Estimated by a model fitted to DFT

According to surrogate HSE06, the nearest-neighbour pair of a single C atom replacing N and the Zr_Si substitutional defect in beta-Si3N4 (remark: shallow levels aren't counted) has a transition level above valence band (+1/0) of 1.27 eV.

According to surrogate r2SCAN, interstitial Pt diffusion in CaF2 [Fm-3m] (fluorite-type, charge +2) has a migration enthalpy of 2.09 eV.

According to estimated HSE06, a vacancy of C next to interstitial N in C [Fd-3m] has a binding energy of the +2 complex of 5.91 eV.

At the surrogate HSE06 level, the S_Si-Na_i complex in silicon (remark: shallow levels aren't counted) shows a ε(+2/+1) − E_V of 0.09 eV.

According to ML-predicted HSE06, Si substituting for S paired with a F_i interstitial in molybdenite (MoS2) [P63/mmc] (remark: shallow levels aren't counted) has a position of the 0/-1 level above the VBM of 0.2 eV.

According to ML-predicted HSE06, the S_N substitutional defect next to substitutional Mo on the Ga site in wurtzite GaN [P63mc] (remark: shallow levels aren't counted) has a transition level above valence band (+4/+3) of 0.21 eV.

According to estimated HSE06, Te on C's site next to interstitial Fe in 3C-SiC [F-43m] has a binding energy (attraction positive) for Te_C(+2) + Fe_i(0) + e⁻ → Te_C–Fe_i(+1) of 0.21 eV.

According to ML-HSE06, a nearest-neighbor pair of Si replacing an O atom and a Lu atom occupying a Hf site in HfO2 [Pca21] has a binding energy of the neutral pair of 2.76 eV.

At the ML-HSE06 level, As substituting for In next to B substituting for Zn in crystalline InGaZnO4, with Ga and Zn ordered in rows shows a binding energy with the Fermi level at the valence band's top of -0.24 eV.

At the surrogate HSE06 level, B on Al's site next to P on N's site in wurtzite AlN shows a binding energy of the 0 complex of 1.08 eV.

At the ML-predicted HSE06 level, Lu on Ga's site next to interstitial vanadium (V, which isn't a vacancy) in β-Ga2O3 [C2/m] (remark: shallow levels aren't counted) shows a triple donor level (2+/3+) above Ev of 1.87 eV.

At the estimated HSE06 level, one Ca atom in place of a host Zr atom directly beside the Zr monovacancy in m-ZrO2 (remark: shallow levels aren't counted) shows a transition level above valence band (-2/-4) of 2.21 eV.

At the ML-predicted HSE06 level, the Cu_Zr substitutional defect in the first coordination shell of N occupying one O site in HfZrO4 [Pc] (an ordered alloy) (remark: shallow levels aren't counted) shows a transition level above valence band (+1/0) of 2.2 eV.

According to ML-HSE06, the Cu_In-Cu_In pair in In0.5Ga0.5As, with In and Ga in alternate (001) planes (the real alloy is mostly random) (remark: shallow levels aren't counted) has a (-1/-2) level measured from the valence band maximum of 0.3 eV.

At the ML-predicted HSE06 level, an interstitial K atom directly beside interstitial K in alpha-quartz SiO2 [P3221] shows a binding energy (positive if they attract) (K_i(-1) + K_i(+1) → K_i–K_i(0)) of 2.11 eV.

According to ML-predicted HSE06, the 1NN complex of Cd occupying one Zn site with the N-on-O substitution in zincite (ZnO) (remark: shallow levels aren't counted) has an energy of the 0/-1 transition above the valence band top of 1.61 eV.